ML estimates for real and hypothetical materials (not first-principles results):

ML-r²SCAN run on Hf2Mg3Cu3Pt12W4 [Cmmm] finished: estimated band gap = 0.00 eV
ML-r²SCAN run on Sc3Si5 on BeTe(110) finished: interfacial energy per unit area (γ_int) = 0.15 J/m²
ML-r2SCAN with HSE06 band edges run on BeCN2 [No. 11], Be-on-N antisite (remark: further charges may be stable) finished: ε(0/1-) − Ev = 3.10 eV
ML-r2SCAN with HSE06's shift run on amorphous B63Ni29Pb8 oxynitride with 32% N (remark: a learned potential made the glass; this method failed a lab check) finished: estimated Tauc band gap = 3.81 eV
ML-r2SCAN+rVV10 with HSE06 band edges run on sillenite bismuth silicon oxide (110) with a perovskite calcium stannate (010) overlayer finished: valence band offset (CaSnO3 relative to Bi12SiO20) = -0.94 eV
ML-HSE06 run on amorphous As18Ge11Sb5Se66 (remark: a learned potential made the glass) finished: estimated band gap excluding tail states = 2.26 eV
ML-r2SCAN+U run on YAgZnF6 [No. 163], (10-12) face, from the bulk band edges finished: ionization potential = 6.90 eV
ML-HSE06 run on C12H10Cl4 [No. 2] finished: estimated band gap = 4.45 eV